Estimated by a model fitted to DFT

Formula	Symmetry	System	Theory	Remark	Result
low quartz (SiO₂)	-	complex formed by Mg on the Si site and Be at an interstitial site	ML-HSE06	shallow levels aren't counted	Ec − ε(-/2-) 1.13 eV
monoclinic HfO₂	P2₁/c, #14	complex formed by N at an interstitial site and Na at an interstitial site	estimated HSE06	shallow levels aren't counted	Ec − ε(2+/0) 3.43 eV
CaF₂	Fm3̄m, #225	complex formed by Si on the Ca site and Li at an interstitial site	surrogate HSE06	shallow levels aren't counted	Ec − ε(+/-) 1.68 eV
3C-SiC	F-43m	C on Si's site next to Cd on C's site	ML-predicted HSE06	shallow levels aren't counted	Ec − ε(0/-) 0.89 eV